Estimates, from a fitted model

Columns: ML-estimated longitudinal sound velocity [km/s]; ML-estimated bulk modulus B [GPa]; ML-estimated enthalpy of formation ΔH_f [eV/atom]
Li₃NS₂H₂O₇: 5.1, 31.1, -1.7
CrSnTe₃: 2.83, 33.2, -0.31